{"compound": "Mn₁₀Co₁₂PdAu₃", "space_group": "Fmmm, #69", "method": "ML-r²SCAN", "Fermi-surface rms average of v_F [×10⁵ m/s]": 3.85}
{"compound": "TiCr₂Ir₃", "space_group": "Pmma, #51", "method": "ML-r²SCAN", "mean sound velocity v_m [km s⁻¹]": 3.30}
{"compound": "CaRh₅Cd₂", "space_group": "Immm, #71", "method": "ML-r²SCAN", "predicted E_g^SOC [eV]": 0.00}
{"compound": "C₂H₉GaSb₂", "space_group": "Cc, #9", "method": "ML-r2SCAN+rVV10", "shear sound velocity [km s⁻¹]": 1.39}
{"compound": "Al-ended lithium aluminate (101)/lead(001) interface", "method": "ML-r2SCAN+rVV10", "remark": "this method failed a lab check", "contact angle [°]": 79}
{"compound": "NaTlB2Br8", "space_group": "R-3", "method": "ML-HSE", "predicted min. direct gap (incl. SOC) [eV]": 5.10}
{"compound": "BaSrCa₂O₈", "space_group": "P4/mbm, #127", "method": "ML-r2SCAN shifted to the HSE06 gap", "direct absorption edge (α = 1 μm⁻¹) [eV]": 4.85}
{"compound": "Ca₃P₂S₈", "space_group": "P-3m1, #164", "system": "fluorine-for-sulfur substitution (F_S)", "method": "ML-HSE", "remark": "further charges may be stable", "(+1/0) donor level below the conduction band [eV]": 1.33}